# Predictions of a model fitted to DFT for possibly hypothetical materials (not first-principles results)

the interface between crystalline TaW and ZrO2 was studied in ML-r2SCAN (remark: a learned potential made the glass; this method failed a lab check), where its Φ_m,eff equals 3.79 eV.